Neural-network predictions for materials that may not exist (not first-principles results):

Ru3Te (Cm); ML-r²SCAN; single-crystal elastic constant C13: 67 GPa
Zn3Sb2Se6 (R3); ML-r²SCAN; single-crystal elastic constant C13: 16 GPa
RuMo2Nb3 (P4/mmm, no. 123); ML-r²SCAN; single-crystal elastic constant C13: 145 GPa
C4H12SnS10O2 (P2_1/c, no. 14); ML-r2SCAN+rVV10; single-crystal elastic constant C13: 7 GPa